junction between In0.375Ga0.625As0.1875P0.8125 and AlGaAs (Al fraction 0.125), strained to InP (001)
functional: ML-HSE06 + spin-orbit coupling
remark: this method failed a lab check
hole barrier from In0.375Ga0.625As0.1875P0.8125 into Al0.125Ga0.875As: -0.23 eV

junction between InGaN (In fraction 0.125) and AlGaN (Al fraction 0.5), strained to InN (0001)
functional: ML-HSE06 + spin-orbit coupling
remark: this method failed a lab check
hole barrier from In0.125Ga0.875N into Al0.5Ga0.5N: 0.25 eV